amorphous As77La19Mg4 oxide; ML-r2SCAN meta-GGA (remark: a learned potential made the glass); per-atom formation energy -2.20 eV/atom
glassy arsenic-selenium-sulfur (32 at.% As, 50 at.% Se and 18 at.% S); ML-r²SCAN+D3 (remark: a learned potential made the glass); per-atom formation energy -0.01 eV/atom